Machine-learning estimates for possibly hypothetical materials:

ML-r²SCAN, quasi-harmonic to first order run on intermetallic Sc2CuZn2 in #127 finished: r2SCAN-calculated average linear thermal expansivity at T = 300 K = 14 ppm/K
ML-r²SCAN, quasi-harmonic to first order run on ScCu4Ni9 in P-31m finished: r2SCAN-calculated average linear thermal expansivity at T = 300 K = 12 ppm/K
ML-r²SCAN, quasi-harmonic to first order run on lanthanum aluminum oxide La3Al5O12 in #230 finished: r2SCAN-calculated average linear thermal expansivity at T = 300 K = 7 ppm/K
ML-r2SCAN run on TaTc7 in P-6m2 finished: average linear thermal expansivity at T = 300 K = 6 ppm/K
ML-r²SCAN, quasi-harmonic to first order run on calcium titanium tin oxide CaTi8Sn15O32 in #8 finished: r2SCAN-calculated average linear thermal expansivity at T = 300 K = 8 ppm/K
ML-r²SCAN, quasi-harmonic to first order run on iron vanadium boride Fe3V2B2 in #65 finished: r2SCAN-calculated average linear thermal expansivity at T = 300 K = 7 ppm/K
ML-r²SCAN, quasi-harmonic to first order run on intermetallic MnV6Zn in #223 finished: r2SCAN-calculated average linear thermal expansivity at T = 300 K = 8 ppm/K
ML-r²SCAN, quasi-harmonic to first order run on TiNi2Si in Pmmn finished: r2SCAN-calculated average linear thermal expansivity at T = 300 K = 10 ppm/K